## Na$_{3}$MoN$_{3}$ (space group No. 9)
ML-r²SCAN results
r2SCAN electronic dielectric constant: 4.6

## Na$_{2}$In$_{2}$TeS$_{3}$ (space group No. 5)
ML-HSE06 results
predicted E$_{g}$: 2.7 eV

## MgZn3O4 (space group Pm-3m), (210) surface, from the bulk band edges
ML-HSE06 results
ionization energy: 5.9 eV

## Sr$_{3}$CaV$_{8}$Sn$_{4}$O$_{32}$ (space group No. 12)
ML-r²SCAN results
ΔH$_{f}$: -2.6 eV per atom

## Al$_{2}$Fe$_{2}$CuF$_{2}$ (space group No. 123)
ML-r²SCAN results
predicted E$_{g}$: 0.0 eV

## Na$_{2}$SrO$_{2}$ (space group No. 164), temperature: 300
ML-r²SCAN results
direction-averaged phonon thermal conductivity of the isotopically pure crystal at 300 K from the Boltzmann transport equation with r2SCAN: 5 W/mK

## SnTeO$_{4}$ (space group No. 5), N-for-Te substitution, at the chemical potential limit most favorable to the defect
ML-r²SCAN with HSE06 band edges results
remark: further charges may be stable
formation energy ΔE$_{f}$ with the Fermi level at the center of the bandgap: 4.0 eV

## Mo(110) on SnO2-ended BaSnO3(001) (cubic perovskite structure)
ML-r²SCAN+rVV10 with HSE06 band edges results
electron injection barrier: -0.6 eV

## ThAl$_{6}$Zn$_{3}$Cu$_{2}$Se$_{15}$ (space group No. 2)
ML-r²SCAN results
ΔH$_{f}$: -1.0 eV per atom

## ordered MnTe$_{0.25}$S$_{0.75}$ (space group No. 31)
ML-r²SCAN+rVV10 results
hole effective mass: 2.2 m_0

## Sb$_{2}$Si$_{3}$S$_{6}$ (space group No. 2), Fe-for-Sb substitution, at the chemical potential limit most favorable to the defect
ML-r²SCAN with HSE06 band edges results
remark: further charges may be stable
formation energy ΔE$_{f}$ with the Fermi level at the center of the bandgap: 1.7 eV

## In0.875Ga0.125As/Cd0.4375Mg0.5625S0.6875Se0.3125 on Ge(001)
ML-HSE06 + spin-orbit coupling results
remark: this method failed a lab check
conduction band lineup (second layer measured from the first layer): 0.6 eV